Estimates for ideal, clean interfaces

ML-predicted r2SCAN+rVV10 predicts that tetragonal YB4(001) grown on cubic Nb3Al2C(100) has a work of separation of 4.11 J/m². ML-predicted r2SCAN+rVV10 predicts that tetragonal NbAs(001) grown on tetragonal KInTe2(211) (remark: this method failed a lab check: work of separation) has a work of separation of 1.92 J/m². ML-predicted r2SCAN+rVV10 predicts that cubic PrB6(111) grown on hexagonal Hf3Al3C5(0001) has a work of separation of 2.65 J/m². ML-predicted r2SCAN+rVV10 predicts that CrB-type NiB(010) grown on rhombohedral CaPdF6(11-20) (remark: this method failed a lab check: work of separation) has a work of separation of 1.1 J/m². ML-predicted r2SCAN+rVV10 gives the Ga(010)/FeB-structured HfSi(111) interface (remark: this method has passed no lab check, and failed one on pairs that react) a work of separation of 2.26 J/m². ML-predicted r2SCAN+rVV10 predicts that hexagonal CdSe(10-10) grown on orthorhombic Ag2GeS3(100) has a work of separation of 0.37 J/m². ML-predicted r2SCAN+rVV10 gives Fm-3m Au(100) on P63/mmc K3Bi(10-10) (remark: this method failed a lab check: work of separation) a work of separation of 1.07 J/m². ML-predicted r2SCAN+rVV10 predicts that hexagonal Ti2AlC(0001) grown on B2 YbIn(100) has a work of separation of 3.31 J/m². ML-predicted r2SCAN+rVV10 predicts that TiSi2(010) [Fddd] grown on tetragonal TaRu(111) has a work of separation of 4.29 J/m². ML-predicted r2SCAN+rVV10 predicts that orthorhombic YGe(010) grown on hexagonal Si3N4(10-10) (remark: this method failed a lab check: work of separation) has a work of separation of 2.48 J/m². ML-predicted r2SCAN+rVV10 predicts that the Sc(0001)/molybdenum disilicide-structured WSi2(110) interface (remark: this method has passed no lab check, and failed one on pairs that react) has a work of separation of 3.73 J/m². ML-predicted r2SCAN+rVV10 gives Im-3m Mo(110) on R-3c RhF3(01-12) (remark: this method failed a lab check: work of separation) a work of separation of 2.69 J/m². ML-predicted r2SCAN+rVV10 predicts that P63/mmc Ti2AlN(0001) on Fd-3m YRh2(111) has a work of separation of 3.7 J/m². ML-predicted r2SCAN+rVV10 gives tetragonal CrO2(101) grown on bct In(110) a work of separation of 1.58 J/m². ML-predicted r2SCAN+rVV10 gives Fm-3m LaTe(100) on P63/mmc CuAlO2(10-10) (remark: this method failed a lab check: work of separation) a work of separation of 0.73 J/m². ML-predicted r2SCAN+rVV10 gives I4/mcm Ta2Ni(211) on P6/mmm NbAu2(10-11) a work of separation of 4.14 J/m².